1. Cu3Au(111)/Sc2O3(110) (bixbyite type) interface: ML-r2SCAN+rVV10 with HSE06 band edges electron Schottky barrier 2.53 eV
2. NbTa5C5 (space group C2/m), (101) surface: ML-r2SCAN vacuum work function 3.68 eV
3. glassy Te54In46: ML-r2SCAN+rVV10 (remark: a learned potential made the glass) density 5.79 g/cm3
4. LaSn3/β-Ga2O3(100): ML-r2SCAN interfacial energy per unit area (γ_int) -1.64 J m-2
5. LaInCoNi3Pt2 (space group P21/m): ML-r2SCAN heat of formation -0.41 eV per atom
6. zinc silicate (Zn2SiO4) (space group Pnma), silicon-site aluminum: ML-HSE06 (remark: further charges may be stable) transition level ε(0/−) measured from the VBM 1.28 eV
7. C13H16N4O5 (space group C2): ML-r2SCAN+rVV10 hole eff. mass 9.3 m_0
8. MgIn2HfO6 (space group R3), (02-21) surface: ML-r2SCAN VBM depth below vacuum 6.16 eV
9. amorphous Sn10Te44Se46: ML-r2SCAN+rVV10 (remark: a learned potential made the glass) E 17.5 GPa
10. CaZrO3/LaYO3 on BaSnO3(001): an ML model of a dielectric-dependent hybrid + spin-orbit coupling (remark: this method failed a lab check) CBO (second layer − the first layer) 1.28 eV
11. Ti solute in Ni at 650 K: ML-r2SCAN GB segregation free energy -0.39 eV
12. Ti6Sn2O (space group I4/mmm): ML-HSE06 estimated E_gap 0.00 eV
13. magnesium titanate (MgTiO3) (space group C2/c), oxygen-site nitrogen: ML-r2SCAN with HSE06 band edges (remark: further charges may be stable) transition level ε(+/0) measured from the VBM 1.75 eV
14. LaYRh4 (space group F-43m): ML-HSE06 estimated E_gap 0.00 eV
15. β-Al0.75In0.5Ga0.75O3/β-Al1.25Ga0.75O3 on β-Al0.75Ga1.25O3(001): an ML model of a dielectric-dependent hybrid + spin-orbit coupling (remark: this method failed a lab check) VBO (first layer − the second layer) 0.43 eV
16. two-layer NiAsS: ML-r2SCAN+rVV10 (remark: this method failed a lab check) separation work 0.495 J m-2
17. Na6Be2O5 (space group P3112): ML-r2SCAN estimated E_gap 2.76 eV
18. Rb7Np7Ga4GeO36 (space group C2): ML-r2SCAN electron band mass 30 m_0
19. CsNaLaTaO5 (space group P4/nmm), (102) surface: ML-r2SCAN VBM depth below vacuum 4.63 eV
20. Sr0.5Ca0.5TiO3/K0.5Ag0.5Nb0.75Sb0.25O3 on Ba0.5Sr0.5TiO3(001): an ML model of a dielectric-dependent hybrid + spin-orbit coupling (remark: this method failed a lab check) CBO (second layer − the first layer) -0.65 eV
21. a-SiO2/a-HfO2 interface with V–Ti oxide interlayer (cation ratio 75:25): ML-r2SCAN (remark: a learned potential made the glass; this method failed a lab check; the HfO2 is largely crystalline) V_t shift -0.220 V
22. tetragonal HgI2(001) grown on SiO2(001) (I-42d), lattice match 2: ML-r2SCAN+rVV10 (remark: this method failed a lab check) interface separation energy 0.73 J m-2
23. CaSi/AlN(10-10): ML-r2SCAN interfacial energy per unit area (γ_int) 1.65 J m-2
24. La3Sn7/AlGaN2(0001): ML-r2SCAN with HSE06 band edges (remark: this method failed a lab check) electron Schottky barrier 1.52 eV
25. SrZnNH (space group P3m1), (0001) surface: ML-r2SCAN surface formation energy 0.69 J m-2
26. cubic SrMg(100) grown on spinel Co3O4(100), lattice match 2: ML-r2SCAN+rVV10 (remark: this method failed a lab check) interface separation energy 4.54 J m-2
27. Sb(0001)/MgAl2O4(001) (spinel type) interface: ML-r2SCAN+rVV10 with HSE06 band edges electron Schottky barrier 3.76 eV
28. ScAs/diamond(001): ML-r2SCAN with HSE06 band edges (remark: this method failed a lab check) electron Schottky barrier 4.24 eV
29. Ca3GeN (space group Pm-3m): ML-r2SCAN bare plasma frequency ω_pl 2.98 eV
30. Zr3TaNb2Sn4Ge2 (space group P-4): ML-r2SCAN estimated E_gap 0.00 eV
31. MgBeGeB5 (space group Cmce): ML-HSE06 estimated E_gap 1.93 eV
32. Ni5Cu2Zn4 (space group P-1), neutral Cu vacancy, Cu-rich: ML-r2SCAN formation enthalpy 1.01 eV